Estimated by a model fitted to DFT

We ran estimated r2SCAN on O(Si) diffusing via V(Si) in the -2 charge state in SiC [P63mc] (4H) and found that its migration barrier is 6.07 eV.
We ran ML-HSE06 on the Y_Zn–V_Zn complex in the -1 charge state in ZnO [P63mc] (wurtzite) and found that its migration barrier is 1.36 eV.